Estimates, from a fitted model

Columns: ML-estimated heat of formation [eV atom⁻¹]; ML-estimated volume per atom [Å^3]
Ag1 Br6 Pu1 Rb2 | -1.73 35
Ce3 U1 | -0.05 30
Gd1 O8 Pa1 Rb4 Sn1 | -2.70 18.0
In6 Na1 Pu1 Rb2 | -0.33 31